Rough figures, taken from calculations and perturbed at random.

This section concerns migration of the Pd_Mo–Va_Mo pair in bcc Mo, whose vacancy formation energy in approximate DFT-r2SCAN is 3.04 eV.
Applied to migration of the Au_W–Va_W pair in bcc W, approximate DFT-r2SCAN gives the vacancy formation energy as about 3.41 eV.
The vacancy formation energy obtained with approximate DFT-r2SCAN for migration of the Re_Ti–Va_Ti pair in hcp Ti is about 2.2 eV.
Our approximate DFT-r2SCAN estimate of the vacancy formation energy for Nb migration by the vacancy mechanism in Ru (P63/mmc, hcp, on Ru's site, paired with a vacancy of Ru) is 2.5 eV.
